Predictions of a model fitted to DFT for real and hypothetical materials.

NaEuNbO4 (Cmcm) by ML-HSE06 -> predicted band gap E_g 1.13 eV
orthorhombic Y₈Sc₁₂Ge₅S₁₅ (#42) by ML-HSE06 -> predicted band gap E_g 0.00 eV
cubic Mn₈I₈Br₇F (#215) by ML-HSE06 -> predicted band gap E_g 3.61 eV
Hf15TaO32 (P1) by ML-HSE06 -> predicted band gap E_g 1.67 eV
rhombohedral Li₆MnIn₁₂ (#148) by ML-HSE06 -> predicted band gap E_g 0.00 eV
rhombohedral Rb₄Ce₃YS₈ (#166) by ML-G0W0 with spin-orbit coupling -> predicted band gap E_g 2.53 eV
ZnCdSeS (P3m1) by ML-DD-r2SCANH with spin-orbit coupling -> predicted band gap E_g 2.31 eV
rhombohedral ordered ZnTe₀.₅Se₀.₅ (#160) by ML-HSE06 -> predicted band gap E_g 1.53 eV
Ca24W7MoS48 (Fm-3m) by ML-HSE06 -> predicted band gap E_g 1.20 eV
monoclinic C₁₈H₂₄N₆NiS₄ (#5) by ML-HSE06 -> predicted band gap E_g 2.74 eV
monoclinic LiVF₄ (#12) by ML-HSE06 -> predicted band gap E_g 3.52 eV
AgBTeS (Cc) by ML-HSE06 -> predicted band gap E_g 2.02 eV